- Cu2ZrBr6 (space group C2/m, No. 12): ML-r2SCAN+rVV10 formation energy from the elements -1.03 eV atom⁻¹
- monolayer SnS on Pt3Sn(111): ML-r2SCAN+rVV10 W_ad (unrelaxed) 1.67 J/m2
- K5Bi4SbS10 (space group R-3m), Sn on Bi's site: ML-r2SCAN+rVV10 with HSE06 band edges (remark: further charges may be stable) acceptor ionization energy (0/-) 0.73 eV
- LuYAl2O6 (space group Ibca, No. 73): ML-r²SCAN Tr(κ_L)/3 of the isotopically pure material at room temperature (BTE, r2SCAN functional) 5.4 W m-1 K-1
- Ti2Ni2GaSb (space group I-42d, No. 122), H at an interstitial site (H(i)), in the growth that favours it most: ML-r2SCAN with HSE06 band edges (remark: further charges may be stable) ΔH_f (E_F = E_VBM + E_g/2) 0.84 eV
- interface of AlSb with In0.1875Ga0.8125As0.5Sb0.5 on a (001) AlSb substrate: ML-HSE06 + SOC (remark: this method failed a lab check) E_v(AlSb) - E_v(In0.1875Ga0.8125As0.5Sb0.5) -0.36 eV
- GaSiAg5Au5 (space group I-4m2, No. 119): ML-r²SCAN G 22.0 GPa
- Cu2HgGeS4 (space group I-42m, No. 121), Cr dopant on a Cu site (Cr(Cu)), in the growth that favours it most: ML-r2SCAN with HSE06 band edges (remark: further charges may be stable) ΔH_f (E_F = E_VBM + E_g/2) 1.48 eV